Estimates, from a fitted model

For each compound: ML-estimated longitudinal wave velocity [km/s]; ML-estimated shear modulus [gigapascals]; ML-estimated microhardness [gigapascals]; ML-estimated volume per atom [Å³/atom]; ML-estimated bulk modulus [GPa]
cubic Ba0.42Ni4Sb5.21Sn6.79 (Im-3, cubic), 4.29 43.8 4.87 23 80
YNiBi2SO5, 4.33 42.1 4.30 15.0 80
tetragonal Zn0.13Cd2.87P2 (P4_2/nmc, tetragonal), 4.07 24.2 2.40 23 64
Be2CO4 (R-3), 8.6 52 8.0 9.5 90
VNi4Pt, 5.4 94 3.60 11.9 220
cubic LuZr0.95Co0.05Sb (F-43m, cubic), 4.07 45.5 5.00 24 90
Ag0.04Ne0.96, 2.18 1.78 0.429 18.5 1.8
Zr3PI12Br3, 2.09 6.4 0.99 40 11